# ML estimates for known or invented materials

Calculations on a silicon self-interstitial in SiO (C222<sub>1</sub>) with ML-DD-RSH-CAM (remark: further charges may be stable) yield an E(-/0) - E<sub>VBM</sub> of 2.15 eV.
Calculations on a vacancy on the copper sublattice in Al<sub>3</sub>CuTe<sub>2</sub>Se<sub>2</sub> (P-4m2) with ML-r2SCAN with HSE06 band edges (remark: further charges may be stable) yield an E(-/0) - E<sub>VBM</sub> of 0.14 eV.
Calculations on Se vacancy in Y2MgSe4 (Pnma) with ML-DD-RSH-CAM (remark: further charges may be stable) yield an E(-/0) - E<sub>VBM</sub> of 3.39 eV.
With ML-DFT-HSE06, we obtain for F vacancy in ZnAlF5 (Immm) (remark: further charges may be stable) an E(-/0) - E<sub>VBM</sub> of 6.41 eV.
With ML-r2SCAN with HSE06 band edges, we obtain for substitutional selenium on the phosphorus site in Sn<sub>2</sub>Ag<sub>3</sub>Si<sub>3</sub>P<sub>6</sub> (I-43m) (remark: further charges may be stable) an E(-/0) - E<sub>VBM</sub> of 0.40 eV.
With ML-DFT-HSE06, we obtain for substitutional carbon on the nitrogen site in Al<sub>17</sub>O<sub>21</sub>N<sub>3</sub> (P1) (remark: further charges may be stable) an E(-/0) - E<sub>VBM</sub> of 2.91 eV.
With ML-DD-RSH-CAM, we obtain for Mg on La's site in La3CuSnSe7 (P63) (remark: further charges may be stable) an E(-/0) - E<sub>VBM</sub> of 0.50 eV.
With ML-r2SCAN with HSE06 band edges, we obtain for substitutional nickel on the magnesium site in MgSiP<sub>2</sub> (Pna2<sub>1</sub>) (remark: further charges may be stable) an E(-/0) - E<sub>VBM</sub> of 1.46 eV.
With ML-r2SCAN with HSE06 band edges, we obtain for N on O's site in SrNb2O4 (Pbcm) (remark: further charges may be stable) an E(-/0) - E<sub>VBM</sub> of 0.06 eV.
With ML-r2SCAN with HSE06 band edges, we obtain for a nitrogen-on-aluminum antisite in gallium aluminum nitride GaAlN<sub>2</sub> (Pmc2<sub>1</sub>) (remark: further charges may be stable) an E(-/0) - E<sub>VBM</sub> of 2.52 eV.
With ML-r2SCAN with HSE06 band edges, we obtain for a vacancy on the oxygen sublattice in ZnMg<sub>2</sub>Se<sub>2</sub>O (Pmmn) (remark: further charges may be stable) an E(-/0) - E<sub>VBM</sub> of 3.10 eV.
Calculations on substitutional lithium on the magnesium site in CaMgZr<sub>2</sub>O<sub>6</sub> (R-3) with ML-DD-RSH-CAM (remark: further charges may be stable) yield an E(-/0) - E<sub>VBM</sub> of 2.07 eV.
With ML-DD-RSH-CAM, we obtain for S vacancy in RbCoRhS3 (P21/m) (remark: further charges may be stable) an E(-/0) - E<sub>VBM</sub> of 1.90 eV.
With ML-DFT-HSE06, we obtain for C on O's site in Zn3O(SO4)2 (P21/m) (remark: further charges may be stable) an E(-/0) - E<sub>VBM</sub> of 3.83 eV.
With ML-r2SCAN with HSE06 band edges, we obtain for substitutional lithium on the zinc site in Ga<sub>4</sub>ZnAs<sub>4</sub>S (R3m) (remark: further charges may be stable) an E(-/0) - E<sub>VBM</sub> of 0.03 eV.
With ML-r2SCAN+rVV10 with HSE06 band edges, we obtain for N on Se's site in MgZnTeSe (R3m) (remark: further charges may be stable) an E(-/0) - E<sub>VBM</sub> of 0.13 eV.
Calculations on a cobalt-on-strontium antisite in strontium cobalt niobium oxide Sr<sub>2</sub>CoNbO<sub>6</sub> (I4/m) with ML-DFT-HSE06 (remark: further charges may be stable) yield an E(-/0) - E<sub>VBM</sub> of 2.74 eV.
Calculations on a vacancy on the calcium sublattice in calcium magnesium sulfide CaMg<sub>2</sub>S<sub>3</sub> (P-3m1) with ML-r2SCAN+rVV10 with HSE06 band edges (remark: further charges may be stable) yield an E(-/0) - E<sub>VBM</sub> of 0.70 eV.
With ML-DFT-HSE06, we obtain for Li on Hg's site in Cu2HgGeSeS3 (Cm) (remark: further charges may be stable) an E(-/0) - E<sub>VBM</sub> of 0.04 eV.
Calculations on substitutional fluorine on the sulfur site in barium tin sulfide BaSn<sub>2</sub>S<sub>4</sub> (P2<sub>1</sub>/m) with ML-DD-RSH-CAM (remark: further charges may be stable) yield an E(-/0) - E<sub>VBM</sub> of 1.54 eV.
With ML-DFT-HSE06, we obtain for Li on Mg's site in Bi2MgSe4 (R-3m) (remark: further charges may be stable) an E(-/0) - E<sub>VBM</sub> of 0.00 eV.
With ML-r2SCAN with HSE06 band edges, we obtain for substitutional potassium on the barium site in Ba<sub>5</sub>Si<sub>2</sub>N<sub>6</sub> (P2<sub>1</sub>2<sub>1</sub>2<sub>1</sub>) (remark: further charges may be stable) an E(-/0) - E<sub>VBM</sub> of 0.57 eV.
With ML-r2SCAN with HSE06 band edges, we obtain for a beryllium-on-silicon antisite in clinobarylite (Be<sub>2</sub>BaSi<sub>2</sub>O<sub>7</sub>) (remark: further charges may be stable) an E(-/0) - E<sub>VBM</sub> of 2.05 eV.
Calculations on substitutional molybdenum on the palladium site in strontium zinc palladium sulfide Sr<sub>2</sub>ZnPdS<sub>5</sub> (P312) with ML-r2SCAN with HSE06 band edges (remark: further charges may be stable) yield an E(-/0) - E<sub>VBM</sub> of 1.33 eV.
With ML-r2SCAN with HSE06 band edges, we obtain for substitutional lithium on the tungsten site in W<sub>2</sub>HgSe<sub>2</sub>S<sub>2</sub> (P-3m1) (remark: further charges may be stable) an E(-/0) - E<sub>VBM</sub> of 0.38 eV.
With ML-r2SCAN with HSE06 band edges, we obtain for N on O's site in Li3BaHoO4 (P21/m) (remark: further charges may be stable; 4f levels left out) an E(-/0) - E<sub>VBM</sub> of 2.16 eV.
With ML-DFT-HSE06, we obtain for Mg on Ta's site in Y2GeTaN5 (Cmc21) (remark: further charges may be stable) an E(-/0) - E<sub>VBM</sub> of 0.09 eV.
With ML-r2SCAN with HSE06 band edges, we obtain for substitutional aluminum on the silicon site in Ga<sub>2</sub>Si<sub>2</sub>O<sub>7</sub> (P2<sub>1</sub>/c) (remark: further charges may be stable) an E(-/0) - E<sub>VBM</sub> of 1.63 eV.
With ML-DFT-HSE06, we obtain for N on O's site in NaPr(SeO4)2 (P-1) (remark: further charges may be stable; 4f levels left out) an E(-/0) - E<sub>VBM</sub> of 3.45 eV.
Calculations on substitutional zinc on the magnesium site in Mg<sub>2</sub>BrCl<sub>3</sub> (R-3m) with ML-DD-RSH-CAM (remark: further charges may be stable) yield an E(-/0) - E<sub>VBM</sub> of 6.81 eV.
With ML-r2SCAN+rVV10 with HSE06 band edges, we obtain for S vacancy in WMo3S8 (P-6m2) (remark: further charges may be stable) an E(-/0) - E<sub>VBM</sub> of 0.85 eV.
Calculations on Co on Zn's site in Ba3ZnPtO6 (R-3c) with ML-r2SCAN with HSE06 band edges (remark: further charges may be stable) yield an E(-/0) - E<sub>VBM</sub> of 3.23 eV.